ML-r2SCAN+rVV10 predicts that the Ag(111)/LiTaO$_3$(10$\bar{1}$0) interface (remark: this method failed a lab check) has a Young–Dupré contact angle of 120 degrees.
ML-r2SCAN+rVV10 predicts that the Fe(110)/Ga-terminated Ti$_2$GaC(0001) interface (remark: this method failed a lab check) has a Young–Dupré contact angle of 69 degrees.
ML-r2SCAN+rVV10 gives the Bi(0001)/Ti$_5$Si$_3$(10$\bar{1}$0) interface (remark: this method failed a lab check) a Young–Dupré contact angle of 0 degrees.
ML-r2SCAN+rVV10 predicts that the Ir(001)/V$_2$C(110) interface (remark: this method failed a lab check) has a Young–Dupré contact angle of 53 degrees.
ML-r2SCAN+rVV10 predicts that W(110) on TiSi2(111) (C54 structure) (remark: this method failed a lab check) has a Young–Dupré contact angle of 84 degrees.
ML-r2SCAN+rVV10 gives the Au(111)/Sr$_2$TiO$_4$(001) interface (remark: this method failed a lab check) a Young–Dupré contact angle of 110 degrees.
ML-r2SCAN+rVV10 predicts that the AgMg(110)/β-gallia-type Ga$_2$O$_3$(100) interface (remark: this method failed a lab check) has a Young–Dupré contact angle of 93 degrees.
ML-r2SCAN+rVV10 predicts that the RuAl(110)/BaO-terminated BaSnO$_3$(001) interface (remark: this method failed a lab check) has a Young–Dupré contact angle of 134 degrees.
ML-r2SCAN+rVV10 predicts that the CuAu(101)/Ta$_2$C(01$\bar{1}$2) interface (remark: this method failed a lab check) has a Young–Dupré contact angle of 0 degrees.
ML-r2SCAN+rVV10 predicts that the Pb(001)/RhSi(001) interface (remark: this method failed a lab check) has a Young–Dupré contact angle of 1 degrees.
ML-r2SCAN+rVV10 predicts that the CuAu(101)/BeO(10$\bar{1}$0) interface (remark: this method failed a lab check) has a Young–Dupré contact angle of 123 degrees.
ML-r2SCAN+rVV10 predicts that the Sb(0001)/Re-terminated ReB$_2$(0001) interface (remark: this method failed a lab check) has a Young–Dupré contact angle of 1 degrees.